Estimated by a model fitted to DFT

Q: What does ML-r2SCAN+rVV10 give for TiSi(210) deposited on NbP(103)?
A: The work of separation is 2.48 J/m².

Q: What does ML-r2SCAN+rVV10 give for Pd7Se2(10-1) deposited on Zr3Si(100)?
A: The work of separation is 4.31 J/m².

Task: estimate the ML-r2SCAN+rVV10 result for WC(10-10) deposited on AlB2-type YSi2(10-11).
Answer: work of separation 2.73 J/m²

Q: What does ML-r2SCAN+rVV10 give for MnPt(101) deposited on orthorhombic BaTiO3(100) (remark: this method failed a lab check: work of separation)?
A: The work of separation is 1.61 J/m².

Q: What does ML-r2SCAN+rVV10 give for IrO2(100) deposited on Mg3Sb2(10-11) (remark: this method failed a lab check: work of separation)?
A: The work of separation is 2.24 J/m².

Task: estimate the ML-r2SCAN+rVV10 result for CoSn2(110) deposited on TbHg(100).
Answer: work of separation 2.83 J/m²

Task: estimate the ML-r2SCAN+rVV10 result for Zn(0001) on Ti-ended Ti2SnC(0001) (211 MAX structure) (remark: this method has passed no lab check, and failed one on pairs that react).
Answer: work of separation 3.3 J/m²

Task: estimate the ML-r2SCAN+rVV10 result for GeS(100) deposited on Cs2S(101).
Answer: work of separation 0.39 J/m²

Task: estimate the ML-r2SCAN+rVV10 result for HoMg(100) deposited on WO3(001) (remark: this method failed a lab check: work of separation).
Answer: work of separation 4.47 J/m²

Q: What does ML-r2SCAN+rVV10 give for Mo3Te4(10-11) deposited on δ-NbN(100)?
A: The work of separation is 1.22 J/m².

Q: What does ML-r2SCAN+rVV10 give for Pt(111) deposited on HgCdO2(11-1) (remark: this method failed a lab check: work of separation)?
A: The work of separation is 1.64 J/m².

Q: What does ML-r2SCAN+rVV10 give for P-6m2 ZrTe(10-10) on Pnnm FeP2(101) (remark: this method failed a lab check: work of separation)?
A: The work of separation is 1.62 J/m².

Task: estimate the ML-r2SCAN+rVV10 result for Pd3Sn(111) deposited on NbIr3(111).
Answer: work of separation 4.34 J/m²

Q: What does ML-r2SCAN+rVV10 give for P63/mmc InSe(0001) on P-3m1 La2O2Se(0001)?
A: The work of separation is 0.43 J/m².

Task: estimate the ML-r2SCAN+rVV10 result for SrPd2(100) deposited on Co2MnGe(110).
Answer: work of separation 2.7 J/m²

Task: estimate the ML-r2SCAN+rVV10 result for Ca2Ta2O7(100) deposited on Sr3GeO(010).
Answer: work of separation 2.51 J/m²

Q: What does ML-r2SCAN+rVV10 give for CdP2(100) deposited on BiGaO3(001)?
A: The work of separation is 0.92 J/m².

Q: What does ML-r2SCAN+rVV10 give for TaB(010) deposited on ScVO4(100) (remark: this method failed a lab check: work of separation)?
A: The work of separation is 2.77 J/m².

Q: What does ML-r2SCAN+rVV10 give for Pt(001) deposited on Al-ended V2AlC(0001) (remark: this method has passed no lab check, and failed one on pairs that react)?
A: The work of separation is 5.44 J/m².

Task: estimate the ML-r2SCAN+rVV10 result for Zr3Al3C5(0001) deposited on HoAs(100).
Answer: work of separation 1.61 J/m²

Q: What does ML-r2SCAN+rVV10 give for P63/mmc Ti3SiC2(0001) on P63/mmc MoSe2(0001) (remark: this method failed a lab check: work of separation)?
A: The work of separation is 2.08 J/m².

Task: estimate the ML-r2SCAN+rVV10 result for P4/nmm ThOTe(001) on I-4 ZnIn2Se4(100).
Answer: work of separation 0.23 J/m²

Task: estimate the ML-r2SCAN+rVV10 result for Ce(001) deposited on BaO-ended BaSnO3(001) (remark: this method failed a lab check: a work of adhesion's change between two substrates).
Answer: work of separation 1.2 J/m²

Q: What does ML-r2SCAN+rVV10 give for GaSb(100) deposited on SrSe(100)?
A: The work of separation is 0.61 J/m².

Q: What does ML-r2SCAN+rVV10 give for Sc(0001) deposited on polar orthorhombic hafnia-structured HfO2(210) (remark: this method failed a lab check: a work of adhesion's change between two substrates)?
A: The work of separation is 2.17 J/m².

Q: What does ML-r2SCAN+rVV10 give for TiAl3(101) deposited on hexagonal MoTe2(0001) (remark: this method failed a lab check: work of separation)?
A: The work of separation is 0.83 J/m².

Q: What does ML-r2SCAN+rVV10 give for MgSiAs2(101) deposited on GaSb(100)?
A: The work of separation is 1.19 J/m².

Q: What does ML-r2SCAN+rVV10 give for BiF3(100) deposited on BaCu2Se2(101)?
A: The work of separation is 1.13 J/m².

Q: What does ML-r2SCAN+rVV10 give for Fm-3m LaH2(111) on Fm-3m Pb(111)?
A: The work of separation is 1.1 J/m².

Q: What does ML-r2SCAN+rVV10 give for Ag(111) deposited on PdSi(111) (remark: this method has passed no lab check, and failed one on pairs that react)?
A: The work of separation is 2.06 J/m².

Task: estimate the ML-r2SCAN+rVV10 result for Pnma Ca2Sn(001) on Fd-3m Si(100).
Answer: work of separation 1.79 J/m²

Q: What does ML-r2SCAN+rVV10 give for ZrSe2(0001) deposited on Ag2MoO4(111)?
A: The work of separation is 0.51 J/m².